At the ML-r2SCAN meta-GGA level, U4Os7Si6 (Im-3m) shows an estimated band gap of 0.00 eV.

According to ML-r2SCAN meta-GGA, In$_3$As$_5$O$_{12}$ (I-43m) has an estimated band gap of 3.07 eV.

According to an ML model of a dielectric-dependent hybrid+SOC, β-(Al$_x$Ga$_{1-x}$)$_2$O$_3$ (x = 0.25)/β-(Sc$_x$In$_{1-x}$)$_2$O$_3$ (x = 0.375) on β-Al$_{0.25}$Ga$_{1.75}$O$_3$(001) (remark: this method failed a lab check) has a hole barrier from the first layer into the second of -0.40 eV.

At the ML-r2SCAN meta-GGA level, Au7B3 (P63mc) shows a resistivity at 300 K of 44.0 μΩ cm.

At the ML-r2SCAN meta-GGA level, silver dissolved at low concentration in ruthenium (P6$_3$/mmc) shows a heat of solution from its element of 2.03 eV.

At the ML-r2SCAN+U+rVV10 level, Mg3Hg2Pb4Cl18 (P-31m) shows an estimated band gap of 2.99 eV.

At the ML-r2SCAN with HSE06 band edges level, the ZrOs/CdS(0001) interface (remark: this method failed a lab check) shows an electron barrier of -0.26 eV.

According to ML-r2SCAN+rVV10, R-3m NaTmS$_2$(10-14) with an I4/mmm TaNi$_2$(112) overlayer (remark: this method failed a lab check) has a work of separation of 1.88 J/m².

According to ML-r2SCAN meta-GGA, Na$_2$SrDy$_2$Ta$_2$SiO$_{12}$ (I4$_1$/acd) has a shear modulus of 73 GPa.

According to an ML model of the study of a defect (r2SCAN+rVV10, against HSE06's band edges), an interstitial H atom (H$_{\mathrm{i}}$) in ordered InAs$_{0.5}$P$_{0.5}$ (P-4m2) (remark: further charges may be stable) has a defect's formation energy in mid-gap, under the growth that favours it of 1.39 eV.

At the ML-HSE06 hybrid DFT level, a N substitutional on O (N$_{\mathrm{O}}$) in Cs$_3$IO$_5$ (Cmcm) (remark: further charges may be stable) shows a transition level above valence band (0/-1) of 2.81 eV.

According to ML-r2SCAN+rVV10, Rb$_5$AgBi$_2$ (P6$_3$/mmc) has a formation energy of -0.42 eV/atom.